Rough figures, taken from calculations and perturbed at random

monoclinic HfO2, Ba at a site normally held by Hf paired with the W-on-Hf substitution at nearest-neighbour distance
functional: approximate HSE06
remark: the host may rearrange around Ba_Hf–W_Hf(+2); the host may rearrange around Ba_Hf–W_Hf(+3)
charge transition level (+3/+2) below the conduction band minimum: 5.59 eV

wurtzite AlN in P63mc, B on Al's site next to Zr on Al's site
functional: approximate HSE06
ε(+2/+1) referenced to the valence band edge: -0.23 eV

4H-SiC in P63mc, H_i interstitial beside substitutional Be on the Si sublattice
functional: approximate HSE06
binding energy for all-neutral constituents: 3.88 eV

HfZrO4 in Pc, Ga_Hf-Ta_Hf pair, an ordered alloy
functional: approximate HSE06
transition level below conduction band (0/-1): 0.97 eV